A fitted model's guesses for possibly hypothetical materials.

Task: estimate the ML-r2SCAN result for CaGeN2(001) surface [No. 61].
Answer: IP 4.03 eV

Q: What does ML-HSE06 give for Ag2Cu4CoF12 [No. 5]?
A: The estimated band gap E_g is 2.81 eV.

Q: What does ML-RPBE give for VTi7C8(331) surface [No. 225]?
A: The DFT (RPBE) adsorption energy for N* is -0.49 eV.

Task: estimate the ML-r2SCAN+rVV10 result for non-crystalline CoSiCH (atomic ratio Co:Si:C:H = 12:8:61:19, 1.940 g/cm3) (remark: a learned potential made the glass).
Answer: elastic modulus 133 GPa

Q: What does ML-r2SCAN give for ZnPtHf [No. 63]?
A: The estimated band gap E_g is 0.00 eV.

Q: What does ML-r2SCAN with hybrid band edges give for the a-Al0.7Sc0.3O1.5–Ge interface (remark: a learned potential made the glass; this method failed a lab check)?
A: The electron barrier height is 2.92 eV.

Q: What does ML-r2SCAN give for crystalline Ta3MoN4/a-ZrO2 (remark: a learned potential made the glass)?
A: The ideal work of separation with unrelaxed surfaces is 1.45 J m-2.

Task: estimate the ML-r2SCAN+rVV10 result for non-crystalline Zr25.1P7.1O67.8 (remark: a learned potential made the glass).
Answer: density (d) 4.74 g/cm^3